Estimated by a model fitted to DFT

- cubic Y2O3, Cd_Y-Sn_Y complex: surrogate HSE06 (remark: shallow levels aren't counted) transition level above valence band (+2/+1) 0.56 eV
- zinc-blende InP, Ca in place of one In atom paired with Mo replacing an In atom: ML-estimated HSE06 (remark: shallow levels aren't counted) thermodynamic +2/+1 level above the valence band 0.45 eV
- bulk hexagonal BN, Al substituting for B and Cl occupying one N site side by side: estimated HSE06 (remark: shallow levels aren't counted) location of ε(+1/0) above the valence band edge 3.54 eV
- β-Si3N4, Y on the Si sublattice in the first coordination shell of the O_N substitutional defect: ML-predicted HSE06 (remark: shallow levels aren't counted) +1/0 ionization level above the VBM 0.18 eV
- ZrO2 (P42/nmc), Se_O–V_O pair in charge state +2, tetragonal: ML-r2SCAN migration barrier 1.85 eV
- HfZrO4 (Pc), P on the O sublattice adjacent to the Ba-on-Zr substitution, an ordered alloy: ML-predicted HSE06 binding energy at E_F = the conduction band's bottom -0.2 eV
- CaF2 (Fm-3m), As_Ca-Be_i pair: estimated HSE06 binding energy (positive if they attract) (As_Ca(+1) + Be_i(+2) → As_Ca–Be_i(+3)) -0.1 eV
- 4H-SiC, B_C-N_Si pair: estimated HSE06 pair binding energy at total charge +1 1.67 eV
- zinc-blende AlAs, mobile interstitial La [+1]: ML-predicted r2SCAN activation energy for migration 1.51 eV
- HfSiO4 (I41/amd), interstitially diffusing As [+1], zircon-type: surrogate r2SCAN activation energy for migration 0.79 eV
- wurtzite BeO, B on Be's site next to P on O's site: ML-estimated HSE06 (remark: shallow levels aren't counted) ε(0/-2) measured down from the conduction band edge 1.52 eV
- theta-Al2O3 (C2/m), Ga in place of one Al atom paired with a Mo atom occupying an Al site: ML-predicted HSE06 defect-pair binding energy for Ga_Al(0) + Mo_Al(+3) → Ga_Al–Mo_Al(+3) -0.13 eV
- zinc-blende GaAs, Be in place of one Ga atom paired with Nb on the Ga site: estimated HSE06 binding energy of the +1 complex 0.51 eV
- zinc-blende GaP, fluorine replacing a phosphorus atom paired with silicon substituting for gallium: estimated HSE06 energy lowering upon pairing, F_P(-2) + Si_Ga(+1) → F_P–Si_Ga(-1) 1.46 eV
- tetragonal SrTiO3, Li_Sr-N_i pair: ML-predicted HSE06 energy released by the reaction Li_Sr(-1) + N_i(+2) → Li_Sr–N_i(+1) 1 eV
- α-quartz SiO2 (P3221), Fe_i interstitial beside barium at a silicon site: ML-HSE06 binding energy (positive if they attract) (Ba_Si(-1) + Fe_i(+1) → Ba_Si–Fe_i(0)) 3 eV